Estimates, from a fitted model

compound | ML-estimated volume per atom [Å³]
H₈C₃SeN₄O₂ = 9.69
MnC₄O₄ = 14.87
K₃AsN₃O₉F₃ = 15.03
VNaGeO₅ = 12.02
TiAsI = 26.0
MnHgSe₄Zr₄N₄ = 17.86
H₁₁Ge₆Br₃N₂ = 15.80
Si₄H₁₂TeSe₂Br₄ = 19.03